Machine-learning estimates, not calculations

crystal; method; remark; work per unit area to separate the interface into two free surfaces [J m-2]
tetragonal Mo3B2 (100)/tetragonal ZnGa2Te4 (100) interface; surrogate r²SCAN+rVV10; this method failed a lab check: work of separation; 1.87
cubic CoSi2 (111)/fcc Pt (111) interface; surrogate r²SCAN+rVV10; -; 4.3
rhombohedral Ti5Al2C3 (0001)/orthorhombic CuTe (001) interface; surrogate r²SCAN+rVV10; -; 2.47
hexagonal V2AlC (0001)/orthorhombic Mg2SiO4 (100) interface; surrogate r²SCAN+rVV10; this method failed a lab check: work of separation; 1.6
cubic C (100)/tetragonal Cu2HgSiTe4 (110) interface; surrogate r²SCAN+rVV10; -; 1.58
C15 NdMg2 (111)/cubic Si (111) interface; surrogate r²SCAN+rVV10; this method failed a lab check: work of separation; 2.98
rhombohedral Bi (01-12)/hexagonal Ti (0001) interface; surrogate r²SCAN+rVV10; -; 2.73
orthorhombic Pd2B (110)/orthorhombic NiSi (011) interface; surrogate r²SCAN+rVV10; -; 2.56
rhombohedral Al6Ge5 (10-11)/rhombohedral MnTiO3 (01-12) interface; surrogate r²SCAN+rVV10; -; 1.65
P4/mmm Ba2Nb5O9(001) on I4/mmm K2UO4(001); surrogate r²SCAN+rVV10; this method failed a lab check: work of separation; 1.99
tetragonal HgI2 (001)/orthorhombic RbO (001) interface; surrogate r²SCAN+rVV10; -; 0.3
rhombohedral B6As (01-12)/cubic ZrO2 (111) interface; surrogate r²SCAN+rVV10; -; 1.82
C2/m TaAs2(10-1) on R-3m CdCl2(0001); surrogate r²SCAN+rVV10; this method failed a lab check: work of separation; 0.2
P42/mnm IrO2(110) on P63/mmc GaS(0001); surrogate r²SCAN+rVV10; this method failed a lab check: work of separation; 0.41
fluorite-type PtIn2 (110)/orthorhombic CaZrO3 (100) interface; surrogate r²SCAN+rVV10; this method failed a lab check: work of separation; 0.94
rhombohedral HgIn (10-14)/C49 ZrSi2 (010) interface; surrogate r²SCAN+rVV10; -; 2.02